compound; space group; system; functional; remark; IP [eV]
Li₃BiTe₃ (0001) surface; R3̄; -; ML-r2SCAN; -; 4.98
C₄H₃ClO₄ (101) surface; P2₁/c; -; ML-r2SCAN; -; 6.86
Sc₂GaAlTe₆ (110) surface; Pmn2₁; -; ML-PBEsol; -; 5.36
SiMo₂O₈ (010) surface; P2/c; -; ML-r2SCAN; -; 8.83
TlScF4; P4/mmm; (101) surface; ML-r2SCAN; -; 6.85
C₁₀H₂F₄ (102) surface; P2₁/c; -; ML-r2SCAN; -; 6.68
SrMgZnTe₃As₄ (001) surface; C2; -; ML-r2SCAN; -; 4.52
BeGa₂Si₂O₈ (213) surface; I4₁/acd; -; ML-r2SCAN; -; 7.21
CuLa15O24; R-3; (10-14) surface; ML-r2SCAN; -; 4.82
GaVO2(SeO4)·H2O; P21/c; (10-2) surface; ML-r2SCAN; -; 7.21
NiSe₃O₉ (111̄) surface; Cc; -; ML-r2SCAN; -; 7.44
NaN(BO₃)₂ (0001) surface; R3̄; -; ML-r2SCAN; -; 5.59
Na₂Hf₃O₆(O₂); C2/m; (201̄) face; ML-r2SCAN; -; 5.66
RaV2O6; P-1; (010) surface; ML-r2SCAN+U+rVV10; -; 7.00
CsCuO (001) surface; P2₁/c; -; ML-r2SCAN; -; 2.23
indium monoantimonide (110) surface; F4̄3m; -; ML-r2SCAN+rVV10; -; 4.71
K₂(LaO₂)(LaO₃); Pmn2₁; (010) face; ML-r2SCAN; -; 3.16
Zr₂TiO₆ (103) surface; Fddd; -; ML-r2SCAN; -; 7.17
Mn₁₂Te₃As₃PS₃ (110) surface; P4̄; -; ML-r2SCAN+rVV10; -; 5.08
Ti₄Cd₂C₈O₉F₁₀ (001) surface; C2/m; -; ML-r2SCAN+rVV10; -; 5.12
BaNd₂Te₄ (001) surface; P4₂/ncm; -; ML-r2SCAN+rVV10; 4f levels left out; 4.74
TbCuTe2; P3m1; (20-21) surface; ML-r2SCAN+rVV10; 4f levels left out; 4.88
InGa₂AlO₆ (012̄) surface; P1̄; -; ML-r2SCAN; -; 7.02
Hf2Th2Sc2SnO13; P312; (0001) surface; ML-r2SCAN; -; 6.62